In place of calculations or measurements, all entries below give a machine-learned model's estimate of what the named method would yield. Some random noise has been added.

The work of separation (relaxed, with the impurity staying on whichever surface gives the lower energy) for an overlayer of Cr(110) on tetragonal zirconia-structured HfO$_2$(101) with 0.44 ML of S at the buried interface (remark: this method failed a lab check: a work of adhesion's change between two substrates), according to ML-estimated r2SCAN+rVV10, is 0.6 J m⁻².
The entry for a complex of an interstitial Na atom and an interstitial vanadium atom in α-quartz germania records the ML-estimated HSE association energy (neutral pair from neutral constituents, > 0 is attractive) as 0.9 eV.
With exchange and correlation described by ML-estimated HSE, the E$_b$ (isolated defects minus complex) for neutral pair from neutral constituents for hafnium in an interstitial position complexed with palladium in an interstitial position in diamond cubic silicon (Fd$\bar{3}$m) is 1.1 eV.
The ML-estimated r²SCAN interface segregation energy (lowest-energy interface site minus semiconductor bulk site) for a single Fe interstitial at the interface of Si(111) with an overlayer of WGe$_2$ (MoSi2 type) (remark: an idealized interface) is about -2.0 eV.
The value we adopt for the ML-estimated r²SCAN interface segregation energy (lowest-energy interface site minus semiconductor bulk site) of C$_{49}$-TiSi$_2$ (C49) on Ge(111) with As substituting for Ge at the interface (remark: an idealized interface) is about -1.9 eV.
